Rough figures, taken from calculations and perturbed at random

compound & space group & case & method & remark & (1+/0) defect level above the top of the valence band [eV] \\
\hline
HfZrO4 & Pc & vacancy of O next to a vacancy of Zr, an ordered alloy & approximate HSE06 & the host may rearrange around v_O–v_Zr(+1); the host may rearrange around v_O–v_Zr(0) & 1.06 \\